Rough figures, taken from calculations and perturbed at random

approximate hybrid DFT (HSE06) run on orthorhombic HfO2 (Pca2_1), C–C defect pair (C_O–C_O) (remark: the host may rearrange around C_O–C_O(+8); C_O–C_O(+8) may not be converged; the host may rearrange around C_O–C_O(+6); C_O–C_O(+6) may not be converged; a level of C_O–C_O may be missing) finished: (+8/+6) thermodynamic transition level above the valence band edge = 1.5 eV
approximate hybrid DFT (HSE06) run on 4H-SiC, Sc–Ti defect pair (Sc_Si–Ti_Si) finished: acceptor ionization energy (0/-1) = 0.68 eV